an ML model of the study of adsorption in HSE06+D4 (starting from r2SCAN+rVV10's structures) predicts that the (1 0 3) facet of MgCa<sub>2</sub>GeI<sub>2</sub> (#22) has an adsorption energy of CO by HSE06+D4 of -0.8 eV.
ML-RPBE predicts that the (110) surface of Zr2VAl3 (P4/mmm) has an adsorption energy of S by RPBE of -2.6 eV.
ML-RPBE gives the (0001) facet of Tl<sub>3</sub>Te<sub>2</sub> (#164) an adsorption energy of H by RPBE of 0.5 eV.
ML-RPBE gives the (1 1 0) facet of ZrTi<sub>3</sub>N<sub>4</sub> (#65) an adsorption energy of CO by RPBE of -1.3 eV.
ML-RPBE gives the (1 1 2) facet of Zr<sub>4</sub>TiN<sub>4</sub> (#12) an adsorption energy of H by RPBE of -0.6 eV.
ML-r2SCAN meta-GGA gives the (010) surface of BaPtAs2 (Cmcm) an adsorption energy of OH by r2SCAN of -0.8 eV.
ML-RPBE predicts that the (001) surface of Au4BiSb (Amm2) has an adsorption energy of C by RPBE of 4.3 eV.
an ML model of the study of adsorption in HSE06+D4 (starting from r2SCAN's structures) gives the (0001) facet of Y<sub>6</sub>Ge<sub>5</sub>B<sub>8</sub>Rh<sub>11</sub> (#166) an adsorption energy of CO by HSE06+D4 of -1.6 eV.
ML-RPBE predicts that the (2-1-11) facet of Y<sub>2</sub>AlGaO<sub>7</sub> (#144) has an adsorption energy of N by RPBE of 1.2 eV.
ML-RPBE predicts that the (2 1 0) facet of KSi<sub>8</sub>As<sub>3</sub> (#11) has an adsorption energy of N by RPBE of -0.2 eV.
ML-r2SCAN meta-GGA gives the (0001) surface of Ba4RhAuZn2 (P-6m2) an adsorption energy of NH3 by r2SCAN of -0.6 eV.
ML-RPBE predicts that the (011) surface of Mg3RuGa2 (Immm) has an adsorption energy of OH by RPBE of -1.2 eV.
ML-RPBE predicts that the (10-12) facet of Ta<sub>4</sub>SnC<sub>2</sub>As (#187) has an adsorption energy of N by RPBE of -1.4 eV.
an ML model of the study of adsorption in HSE06+D4 (starting from r2SCAN+rVV10's structures) predicts that the (1 1 0) facet of Mg<sub>4</sub>Te<sub>3</sub>Se (#121) has an adsorption energy of S by HSE06+D4 of 0.1 eV.
ML-r2SCAN meta-GGA predicts that the (010) surface of La4InSbN (Cmcm) has an adsorption energy of H by r2SCAN of -0.5 eV.
an ML model of the study of adsorption in HSE06 (starting from r2SCAN's structures) predicts that the (0 1 0) facet of MgGa<sub>2</sub>O<sub>4</sub> (#14) has an adsorption energy of F by HSE06 of 0.7 eV.
ML-RPBE gives the (001) surface of Ni2Ge12Sb6PtSe3 (P2/m) an adsorption energy of C by RPBE of 4.2 eV.
an ML model of the study of adsorption in HSE06+D4 (starting from r2SCAN+rVV10's structures) gives the (1 0 0) facet of BaBeO<sub>2</sub> (#64) an adsorption energy of H by HSE06+D4 of 0.8 eV.
ML-r2SCAN meta-GGA gives the (10-11) facet of Sr<sub>3</sub>Nb<sub>2</sub> (#148) an adsorption energy of H by r2SCAN of -0.9 eV.
ML-r2SCAN meta-GGA predicts that the (2 0 -1) facet of BaNi<sub>3</sub>FeO<sub>8</sub> (#12) has an adsorption energy of H2O by r2SCAN of -1.0 eV.
an ML model of the study of adsorption in HSE06+D4 (starting from r2SCAN's structures) gives the (0 1 0) facet of Dy<sub>5</sub>ScS<sub>5</sub> (#12) an adsorption energy of H by HSE06+D4 of -0.7 eV.
ML-RPBE predicts that the (10-10) surface of MgZr6Sb2 (P-62m) has an adsorption energy of S by RPBE of -3.5 eV.
an ML model of the study of adsorption in HSE06+D4 (starting from r2SCAN's structures) predicts that the (0001) facet of Ir<sub>7</sub>N<sub>2</sub> (#164) has an adsorption energy of S by HSE06+D4 of -1.9 eV.
ML-RPBE gives the (100) surface of Zr3YC4 (Pm-3m) an adsorption energy of C by RPBE of 1.4 eV.
an ML model of the study of adsorption in HSE06+D4 (starting from r2SCAN's structures) gives the (11-23) facet of Zr<sub>3</sub>O (#167) an adsorption energy of OH by HSE06+D4 of -2.8 eV.
ML-r2SCAN meta-GGA gives the (210) surface of Nb3Al2N (P4132) an adsorption energy of H by r2SCAN of -1.2 eV.
ML-r2SCAN meta-GGA gives the (221) surface of Al3In3Bi2PdPt18 (Cmcm) an adsorption energy of H by r2SCAN of -0.7 eV.
ML-RPBE gives the (0 6 1) facet of Co<sub>3</sub>Sn<sub>2</sub>B<sub>2</sub> (#65) an adsorption energy of CO by RPBE of -1.2 eV.
ML-r2SCAN meta-GGA predicts that the (1 3 1) facet of Ge<sub>6</sub>N<sub>5</sub> (#12) has an adsorption energy of H by r2SCAN of -0.7 eV.
ML-r2SCAN meta-GGA gives the (0 0 1) facet of Sc<sub>3</sub>InB<sub>4</sub> (#47) an adsorption energy of CO by r2SCAN of -3.0 eV.
ML-RPBE gives the (0001) facet of In<sub>6</sub>Al<sub>7</sub> (#166) an adsorption energy of N by RPBE of -0.1 eV.
an ML model of the study of adsorption in HSE06+D4 (starting from r2SCAN's structures) predicts that the (1 0 0) facet of Hf<sub>14</sub>Mg<sub>7</sub>NbAl<sub>21</sub>Rh (#6) has an adsorption energy of S by HSE06+D4 of -2.8 eV.